Surrogate-model predictions

Formula & Functional & Remark & Work of separation [J/m²] \\
\hline
Cu$_{2}$GeTe$_{3}$(010) on a Ca$_{2}$AsI(10-14) substrate & ML-predicted r²SCAN+rVV10 & this method failed a lab check: work of separation & 0.63 \\
R-3m Ba3V2O8(0001) on P63/mmc K3Sb(0001) & ML-predicted r²SCAN+rVV10 & - & 0.93 \\
PdCoO$_{2}$(01-12) on a CaAl$_{4}$O$_{7}$(100) substrate & ML-predicted r²SCAN+rVV10 & this method failed a lab check: work of separation & 0.8 \\
ZrSi$_{2}$(021) on a Ta(110) substrate & ML-predicted r²SCAN+rVV10 & - & 3.86 \\
MoC(10-10) on a Pa(110) substrate & ML-predicted r²SCAN+rVV10 & - & 5.32 \\
B$_{13}$C$_{2}$(0001) on a Hf(10-11) substrate & ML-predicted r²SCAN+rVV10 & - & 5.04 \\
NbAs(101) on an Ag$_{2}$F(01-11) substrate & ML-predicted r²SCAN+rVV10 & - & 2.17 \\
CdTe(110) on a ScVO$_{4}$(101) substrate & ML-predicted r²SCAN+rVV10 & - & 0.42 \\
NiAl(110) on Y2SiO5(−111) (X2 oxyorthosilicate structure) & ML-predicted r²SCAN+rVV10 & this method failed a lab check: a work of adhesion's change between two substrates & 1.32 \\
Im-3m Ta(110) on Pnma Ca3SiO(100) & ML-predicted r²SCAN+rVV10 & this method failed a lab check: work of separation & 1.23 \\
Ni$_{3}$Sn$_{4}$(001) on a TlBiS$_{2}$(0001) substrate & ML-predicted r²SCAN+rVV10 & this method failed a lab check: work of separation & 0.54 \\
TaP(001) on a ScNi$_{2}$(100) substrate & ML-predicted r²SCAN+rVV10 & - & 4.87 \\
TaGe$_{2}$(0001) on a CeO$_{2}$(111) substrate & ML-predicted r²SCAN+rVV10 & this method failed a lab check: work of separation & 1.86 \\
Ti$_{3}$O(0001) on a ZrSi$_{2}$(010) substrate & ML-predicted r²SCAN+rVV10 & - & 5.29 \\
ZrTe$_{2}$(0001) on a K$_{2}$PdCl$_{6}$(111) substrate & ML-predicted r²SCAN+rVV10 & this method failed a lab check: work of separation & 0.25 \\
NbAu$_{2}$(10-10) on a CuGaSe$_{2}$(101) substrate & ML-predicted r²SCAN+rVV10 & this method failed a lab check: work of separation & 2.3 \\
Re(0001) on a TaN(110) (rock salt structure) substrate & ML-predicted r²SCAN+rVV10 & this method has passed no lab check, and failed one on pairs that react & 4.84 \\
V$_{3}$Sb(100) on a RuP$_{2}$(010) substrate & ML-predicted r²SCAN+rVV10 & this method failed a lab check: work of separation & 3.16 \\
Nb$_{5}$Te$_{4}$(110) on a ZrGe(001) substrate & ML-predicted r²SCAN+rVV10 & - & 1.16 \\
Cu(001) on a ThO$_{2}$(110) (fluorite type) substrate & ML-predicted r²SCAN+rVV10 & this method failed a lab check: a work of adhesion's change between two substrates & 1.03 \\
Fm-3m PrH2(111) on Fm-3m Fe3Si(100) & ML-predicted r²SCAN+rVV10 & - & 2.41 \\
VH$_{2}$(111) on an Er(0001) substrate & ML-predicted r²SCAN+rVV10 & - & 2.78 \\
Pb(001) on Nb2O5(100) (B-type pentoxide structure) & ML-predicted r²SCAN+rVV10 & this method failed a lab check: a work of adhesion's change between two substrates & 0.46 \\
P63/mmc WB2(0001) on P6/mmm LaCu2(10-11) & ML-predicted r²SCAN+rVV10 & - & 3.25 \\